Rough figures, taken from calculations and perturbed at random.

At the approximate r²SCAN+rVV10 with HSE06 band edges level, the valence band offset of the bottom layer with respect to the top layer for a vertical W$_{0.25}$Mo$_{0.75}$Te$_2$/ZrSeS heterostructure of monolayers (remark: unreliable, as it has next to no gap; this method failed a lab check: barrier for holes) is about -1.72 eV.
Entry for a vertical YOBr/CdBr$_2$ heterostructure of monolayers (remark: this method failed a lab check: barrier for holes): approximate r²SCAN+rVV10 with HSE06 band edges valence band offset of the bottom layer with respect to the top layer = -0.2 eV.
Using approximate r²SCAN+rVV10 with HSE06 band edges, we find that the valence band offset of the bottom layer with respect to the top layer for a vertical SnSb$_2$Te$_4$/PtTe$_2$ heterostructure of monolayers (remark: this method failed a lab check: barrier for holes) is about 0.49 eV.
We report the approximate r²SCAN+rVV10 with HSE06 band edges valence band offset of the bottom layer with respect to the top layer for a vertical BN/GeI$_2$ heterostructure of monolayers (remark: this method failed a lab check: barrier for holes) as 0.52 eV.
If you need the valence band offset of the bottom layer with respect to the top layer for a vertical MoSeS/BiOBr heterostructure of monolayers (remark: this method failed a lab check: barrier for holes), approximate r²SCAN+rVV10 with HSE06 band edges gives about -1.8 eV.
Within the approximate r²SCAN+rVV10 with HSE06 band edges approximation, the valence band offset of the bottom layer with respect to the top layer for ZrSSe on ZrSe2 (remark: this method failed a lab check: barrier for holes) takes the value 0.39 eV.
Method: approximate r²SCAN+rVV10 with HSE06 band edges; property: valence band offset of the bottom layer with respect to the top layer; structure: a vertical Cu$_2$WS$_4$/MoSi$_2$N$_4$ heterostructure of monolayers (remark: this method failed a lab check: barrier for holes); value: about 0.3 eV.
Note that the approximate r²SCAN+rVV10 with HSE06 band edges valence band offset of the bottom layer with respect to the top layer for a vertical MoTeS/PtTe$_2$ heterostructure of monolayers (remark: unreliable, as it has next to no gap; this method failed a lab check: barrier for holes) is 1.77 eV.
With exchange and correlation described by approximate r²SCAN+rVV10 with HSE06 band edges, the valence band offset of the bottom layer with respect to the top layer for a vertical Bi$_2$Te$_3$/ZrS$_2$ heterostructure of monolayers (remark: this method failed a lab check: barrier for holes) is -1.25 eV.
Q: What is the approximate r²SCAN+rVV10 with HSE06 band edges valence band offset of the bottom layer with respect to the top layer for a vertical BiOBr/In2Se3-oct heterostructure of monolayers (remark: this method failed a lab check: barrier for holes)? A: 0.92 eV.
The approximate r²SCAN+rVV10 with HSE06 band edges functional places the valence band offset of the bottom layer with respect to the top layer for BiOI on MoSi2N4 (remark: this method failed a lab check: barrier for holes) at about 1.3 eV.
